* ScP2O2N3 in P21/c, N vacancy: ML-r²SCAN with HSE06 band edges (remark: further charges may be stable) transition level above valence band (0/-1) 3.02 eV
* Zn2NF (zinc nitride fluoride) in I41/amd, N-on-F antisite: ML-HSE06 (remark: further charges may be stable) transition level above valence band (0/-1) 0.66 eV
* SrCu6Si2S8 in Pbcm, Al on Si's site: ML-r²SCAN with HSE06 band edges (remark: further charges may be stable) transition level above valence band (0/-1) 0.16 eV
* CuGaSe2 (copper gallium selenide) in I-42d, Br substitutional on Se: ML-r²SCAN with HSE06 band edges (remark: further charges may be stable) transition level above valence band (0/-1) 1.42 eV